# Values estimated by a neural network for materials that may not exist (not simulated directly)

formula & space group & functional & remark & result \\
\hline
strontium gallate & P6$_1$22 & ML-DFT-r2SCAN & - & predicted E$_{gap}$ 3.5 eV \\
W2O4(PO4) & P212121 & ML-r²SCAN+U & without LO-TO splitting & highest optical phonon frequency at Γ 1141 1/cm \\
LaBe$_3$Ga$_2$B$_9$O$_{21}$ & Cm & ML-DFT-HSE06 & - & predicted E$_{gap}$ 7.0 eV \\
Ba3CdNb2O9 & Pm & ML-DFT-r2SCAN & - & predicted E$_{gap}$ 3.4 eV \\
ThMnB$_3$(010) slab & Cmcm & an ML model of the study of adsorption in HSE06+D4 (starting from r²SCAN's structures) & - & nitrogen adsorption energy E$_{ads}$ at the HSE06-D4 level -2.0 eV \\
CrMo$_{31}$O$_{48}$ & R3 & ML-DFT-r2SCAN & - & effective mass of holes 12 m_0 \\
Cr6Ge5 & R-3c & ML-evGW0 & - & predicted E$_{gap}$ 0.3 eV \\
Re(0001) on Ta2O5(100) (B-type pentoxide structure) & - & ML-r²SCAN+rVV10 with HSE06 band edges & - & φ$_{Bn}$ 1.1 eV \\